ML-r2SCAN+rVV10 predicts that NaY5S8 in C2/m, No. 12 has a mh* of 1.40 m_0. ML-r2SCAN gives ScNbAlGaIr3 in P-3m1 an estimated Eg of 0.00 eV. ML-r2SCAN gives NaLi2InCl6 in R3, No. 146 (remark: without LO-TO splitting) a highest optical phonon frequency at Γ of 332 cm-1. an ML model of a learned potential gives non-crystalline lanthanum germanium yttrium oxynitride (La0.72Ge0.19Y0.09O1.16N0.29) a density of 5.63 g/cm3.